# Predictions of a model fitted to DFT for known or invented materials (not first-principles results)

GeO2-La2O3-Al2O3 glass (14.6 mol% La2O3 and 12.7 mol% Al2O3, balance GeO2) | ML-DFT (r2SCAN) (remark: a learned potential made the glass) | energy of formation (E_form): -2.66 eV per atom
indium phosphate (#63), N-for-O substitution | ML-DD-RSH-CAM (remark: further charges may be stable) | (+/0) level relative to the valence band maximum: 1.56 eV
BiCrO4F (#12) | ML-r2SCAN+U and HSE06 | static relative permittivity: 19.0
lithium lanthanum tungstate (#2) | ML-r2SCANh (remark: without LO-TO splitting) | ω_max(Γ): 957 cm-1
AlAs0.5625Sb0.4375/GaSb on InP(001) | ML-HSE06 + spin-orbit coupling (remark: this method failed a lab check) | conduction band discontinuity ΔEc (positive if higher in GaSb): 0.10 eV
interface of InxGa1−xAs (x = 0.625) with Al0.75Ga0.25As0.5Sb0.5 on InP(001) | ML-HSE06 + spin-orbit coupling (remark: this method failed a lab check) | conduction band discontinuity ΔEc (positive if higher in Al0.75Ga0.25As0.5Sb0.5): 1.06 eV
SiO2-HfO2-TiO2 glass (38 mol% HfO2 and 9 mol% TiO2, balance SiO2) | ML-r2SCAN+rVV10 (remark: a learned potential made the glass) | density (d): 4.83 g cm⁻³
yttrium (#227), Fe in dilute solid solution | ML-DFT (r2SCAN) | solution energy relative to the elemental solute: 1.13 eV
MoCoFe2 (Cmcm), (010) surface | ML-RPBE | DFT-RPBE OH adsorption energy: -0.62 eV
Ca3NpPu2O9 (calcium neptunium plutonium oxide) (#12) | ML-DFT (r2SCAN) | CBM effective mass: 8.1 m0
K2WS4 (Pnma), (100) surface | ML-r2SCAN+rVV10 | surface formation energy: 0.26 J/m²
Cd2TiGeO6 (#166) | ML-DFT (r2SCAN) | electronic part of the relative permittivity (εel): 5.15
SrAuScSe3 (strontium gold scandium selenide) (#5), vacant Sc site | ML-r2SCAN with HSE06 band edges (remark: further charges may be stable) | (+/0) level relative to the valence band maximum: 0.06 eV
Y2O3-ZrO2-HfO2-SiO2 glass (27.9 mol% HfO2, 21.2 mol% Y2O3 and 12.1 mol% SiO2, balance ZrO2) | ML-r2SCAN with HSE06's shift (remark: a learned potential made the glass; this method failed a lab check) | estimated E_Tauc: 5.38 eV
Sr5ZnO6 (strontium zinc oxide) (#12) | ML-DFT (r2SCAN) | CBM effective mass: 0.41 m0
I41/amd CaCrO4(101) on Cc Cu2SnS3(010) | ML-r2SCAN+rVV10 (remark: this method failed a lab check) | interfacial work of separation: 0.63 J/m²
Ta5O2P (#63) | ML-hybrid DFT (HSE06) | estimated Eg: 0.00 eV
TlAsF4 (I41/amd) | ML-r2SCAN+U | estimated Eg: 4.50 eV
NaCo2AtO6 (#146) | ML-r2SCAN+U | mh: 6.9 m0
CuAl(001)/Sr2Ge(100) | ML-r2SCAN+rVV10 (remark: this method failed a lab check) | interfacial work of separation: 1.74 J/m²
Ba-Bi compound Ba3Bi4 (#63), (010) surface plane | ML-RPBE | RPBE adsorption energy of H: 0.21 eV
calcium ferrite-type strontium indate | ML-DFT (r2SCAN) | static relative permittivity: 13.1
BVO4 (#152) | ML-DFT (r2SCAN) | static relative permittivity: 7.7
cubic quadruple perovskite SrMn7O12, pair of Sr_Mn and Mn_Sr antisite defects, charge: 0 | ML-r2SCAN+U | formation energy of a pair of neighbouring anti-site defects: 3.67 eV
Sc-Zn-Sn compound Sc2ZnSn (#123) | ML-DFT (r2SCAN) | plasma frequency ωp: 3.76 eV
CaPd4P3 (calcium palladium phosphide) (#123), (102) surface plane | an ML model of the study of adsorption in HSE06 (starting from r2SCAN's structures) | HSE06 ΔE_ads(N): 0.12 eV
HgGa2SiP4 (#31), (110) surface plane | ML-DFT (r2SCAN) | valence band maximum below the vacuum level: 5.51 eV
Hf5Si3–AlP(001) interface | ML-DFT (r2SCAN) | interfacial energy σ: 0.68 J/m²
P(010)/MgO(100) | ML-r2SCAN+rVV10 (remark: this method failed a lab check) | interfacial work of separation: 0.40 J/m²
Ho-Au-Ga compound HoAu3Ga7 (#167) | ML-DFT (r2SCAN) | plasma frequency ωp: 3.84 eV
H9PdC3O8 (#148) | ML-hybrid DFT (HSE06) | estimated Eg: 3.39 eV
rubidium dihydrogen phosphite (#14), C-for-O substitution | ML-r2SCAN with HSE06 band edges (remark: further charges may be stable) | (+/0) level relative to the valence band maximum: 3.13 eV